Surrogate-model predictions

Within ML-predicted r2SCAN+rVV10, NiO(100) [Fm3̄m] with a TiSi₂(111) [Fddd] overlayer (remark: this method failed a lab check: work of separation) is found to have a work of separation of 1.2 J/m².

Xe(100) [Fm3̄m] with a BAs(110) [F4̄3m] overlayer was studied in ML-predicted r2SCAN+rVV10, where its work of separation equals 0.2 J/m².

Within ML-predicted r2SCAN+rVV10, I4/mmm Mn3Ga(001) on R-3m SrCN2(01-12) (remark: this method failed a lab check: work of separation) is found to have a work of separation of 0.7 J/m².

Within ML-predicted r2SCAN+rVV10, CaF₂(110) [Fm3̄m] with a Ca₃AsN(100) [Pnma] overlayer is found to have a work of separation of 1.3 J/m².

Within ML-predicted r2SCAN+rVV10, Lu₂SiO₅(101̄) [C2/c] with a Tl₂PtCl₆(111) [Fm3̄m] overlayer is found to have a work of separation of 0.5 J/m².

Within ML-predicted r2SCAN+rVV10, GaN(101̄0) [P6₃mc] with a Nb₂B₃(010) [Cmcm] overlayer (remark: this method failed a lab check: work of separation) is found to have a work of separation of 2.8 J/m².

Within ML-predicted r2SCAN+rVV10, YPt₂(100) [Fd3̄m] with a Pd₄Se(001) [P4̄2₁c] overlayer is found to have a work of separation of 4.4 J/m².

RuAl(110) on top of SrMoO₄(112) was studied in ML-predicted r2SCAN+rVV10 (remark: this method failed a lab check: a work of adhesion's change between two substrates), where its work of separation equals 0.8 J/m².